Surrogate-model predictions for known or invented materials:

According to ML-r2SCAN meta-GGA, Al$_2$PtNiSi$_2$ [P-4m2, tetragonal] has a Young's modulus of 156 GPa.
At the ML-r2SCAN meta-GGA level, Ir$_4$Bi$_8$Li$_3$KO$_{24}$ [P-3m1, trigonal] shows a Young's modulus of 121 GPa.
According to ML-r2SCAN meta-GGA, CrTaMg$_3$ [R3, rhombohedral] has a Young's modulus of 99 GPa.
At the ML-r²SCAN+rVV10 level, At$_2$Se [P4/nmm, tetragonal] shows a Young's modulus of 20 GPa.